compound & symmetry & case & functional & defect formation energy [eV] \\
\hline
ScInSe3 & Pnnm & neutral Se vacancy, Se-rich & ML-HSE06+D3 & 2.01 \\
VCrWS6 & I-42d & point defect Va_W[0], W-rich & ML-r2SCAN+U & 4.89 \\